Machine-learning estimates, not calculations

RbTmO2 (10-14) on a MgCN2 (01-12) substrate by estimated r²SCAN+rVV10 => separation work 0.74 J/m^2
TiB2 (10-12) on a TaN (11-20) (P-62m) substrate by estimated r²SCAN+rVV10 => separation work 3.24 J/m^2
Yb (111) on a Nb3S4 (11-20) substrate by estimated r²SCAN+rVV10 => separation work 1.78 J/m^2
P63/mmc Zr2InN(10-10) on P-6m2 NbN(10-10) by estimated r²SCAN+rVV10 => separation work 1.82 J/m^2
ThTe (110) on a HfIr3 (100) substrate by estimated r²SCAN+rVV10 => separation work 4.14 J/m^2
NiSi2 (111) on an Y4C5 (110) substrate by estimated r²SCAN+rVV10 => separation work 2.26 J/m^2
RuB2 (100) on a RbLuSe2 (10-11) substrate by estimated r²SCAN+rVV10 (remark: this method failed a lab check: work of separation) => separation work 0.72 J/m^2
Pb (110) on a Ru (10-11) substrate by estimated r²SCAN+rVV10 => separation work 2.63 J/m^2
Ag(111) on YSi(010) (CrB structure) by estimated r²SCAN+rVV10 (remark: this method has passed no lab check, and failed one on pairs that react) => ideal work of separation (W_sep) 1.82 J/m^2
KI (100) on a Sr2Si (100) substrate by estimated r²SCAN+rVV10 => separation work 0.45 J/m^2
VNi3 (001) on a TaAs2 (10-1) substrate by estimated r²SCAN+rVV10 => separation work 3.16 J/m^2
Ta2Ni (211) on a GaP (100) substrate by estimated r²SCAN+rVV10 (remark: this method failed a lab check: work of separation) => separation work 3.58 J/m^2
Nb (111) on a CrB (111) substrate by estimated r²SCAN+rVV10 => separation work 4.52 J/m^2
Fm-3m LiBr(110) on Pnma SrTa2O6(100) by estimated r²SCAN+rVV10 => separation work 1.05 J/m^2
HfB2 (11-20) on a triclinic HfZrO4 (101) [baddeleyite (-101)] substrate by estimated r²SCAN+rVV10 (remark: this method failed a lab check: work of separation) => separation work 3 J/m^2
orthorhombic BaTiO3 (100) on a tetragonal GeO2 (100) substrate by estimated r²SCAN+rVV10 => separation work 1.05 J/m^2
hexagonal NbN (10-10) on a CuScO2 (11-20) substrate by estimated r²SCAN+rVV10 (remark: this method failed a lab check: work of separation) => separation work 0.97 J/m^2
F-43m AlAs(110) on Pa-3 PtP2(100) by estimated r²SCAN+rVV10 => separation work 1.7 J/m^2
Fd-3m ZrMo2(110) on Pnma Sn2S3(101) by estimated r²SCAN+rVV10 (remark: this method failed a lab check: work of separation) => separation work 3.11 J/m^2
Im-3m Cr(110) on Cmcm Fe3Al2Si4(010) by estimated r²SCAN+rVV10 => separation work 3.28 J/m^2
P6/mmm YSi2(10-10) on F-43m AlSb(100) by estimated r²SCAN+rVV10 (remark: this method failed a lab check: work of separation) => separation work 1.05 J/m^2
TiN (100) on a Ti3AlN (100) substrate by estimated r²SCAN+rVV10 => separation work 4.03 J/m^2
Ni (111) on a BaAl2O4 (0001) substrate by estimated r²SCAN+rVV10 (remark: this method failed a lab check: work of separation) => separation work 1.2 J/m^2
ZnSnAs2 (110) on a Sb2Se3 (100) substrate by estimated r²SCAN+rVV10 => separation work 0.37 J/m^2